Predictions of a model fitted to DFT

Calculations on CuMg2La (R-3m) with ML-r²SCAN, quasi-harmonic to first order yield a mean linear thermal expansion coefficient at 300 K from r2SCAN of 16 ×10⁻⁶ K⁻¹.

Calculations on cubic NaBr (100) deposited on rhombohedral SrCN2 (11-20), fit 2 with ML-r²SCAN+rVV10 (remark: this method failed a lab check) yield a work of separation per unit area of 0.4 J/m².

With ML-HSE06, we obtain for MnB2F8 (Pnma) an electronic contribution to the dielectric constant of 1.9.

With ML-r2SCAN, we obtain for a (10-10)-oriented CdPdPb surface (P-62m) a surface formation energy of 0.7 J/m².

Calculations on AuMg2BSe4 (I-42m) with ML-r²SCAN+rVV10 yield an electron effective mass m* of 0.18 m₀.

Calculations on the V_Ta^{×} defect in TaLa2N3 (C2/c) (tantalum chemical potential at its upper limit) with ML-r2SCAN yield a formation energy E_f of 3.6 eV.

Calculations on a (11-1)-oriented VSe2I2 surface (C2/m) with ML-r²SCAN+rVV10 yield a surface formation energy of 0.2 J/m².

Calculations on a single Ni ↔ W site swap in WPt12Ni4Cu4Fe (P-3m1) (charge: 0) with ML-r2SCAN yield a formation energy of a close antisite pair of -0.1 eV.